Surrogate-model predictions

Task: estimate the ML-estimated r2SCAN result for vacancy-mediated vanadium diffusion on the Ag sublattice in silver.
Answer: migration barrier 0.56 eV

Task: estimate the estimated r2SCAN result for interstitial Au (Au_{i}) diffusion in yttrium oxyfluoride (R-3m, no. 166) (rhombohedral, singly negative).
Answer: migration barrier 1.3 eV

Task: estimate the ML-estimated HSE06 result for interstitial vanadium diffusion in disilicon dinitride oxide (Cmc21, no. 36) (orthorhombic, net charge 0).
Answer: migration barrier 0.68 eV

Q: What does surrogate HSE06 give for Br migration by the vacancy mechanism in HfO2 (P21/c) (monoclinic, on O's site, paired with a vacancy of O, charge +3)?
A: The migration barrier is 2.46 eV.

Q: What does ML-r2SCAN give for interstitial La (La_{i}) diffusion in germanium dioxide (P42/mnm, no. 136) (rutile, triply positive)?
A: The migration barrier is 2.09 eV.

Q: What does estimated r2SCAN give for As migration by the vacancy mechanism in ZrSiO4 (I41/amd) (zircon-type, on O's site, paired with a vacancy of O, charge -1)?
A: The migration barrier is 3.92 eV.

Q: What does ML-predicted r2SCAN give for Pt migration by the interstitial mechanism in BN (F-43m) (zinc-blende, charge +1)?
A: The migration barrier is 1.45 eV.

Task: estimate the ML-r2SCAN result for interstitial Se (Se_{i}) diffusion in alumina (R-3c, no. 167) (corundum, net charge 0).
Answer: migration barrier 1.54 eV

Q: What does estimated HSE06 give for diffusion of the Ca_{Zr}-V_{Zr} complex in zirconia (P21/c, no. 14) (monoclinic, net charge -6)?
A: The migration barrier is 2.5 eV.

Task: estimate the surrogate HSE06 result for interstitial Cl (Cl_{i}) diffusion in silicon carbide (F-43m, no. 216) (3C, triply positive).
Answer: migration barrier 2.9 eV

Task: estimate the ML-estimated r2SCAN result for S migration by the interstitial mechanism in La2O3 (P-3m1) (hexagonal, charge 0).
Answer: migration barrier 0.9 eV

Task: estimate the estimated HSE06 result for interstitial Sn (Sn_{i}) diffusion in titanium dioxide (I41/amd, no. 141) (anatase, doubly positive).
Answer: migration barrier 1.27 eV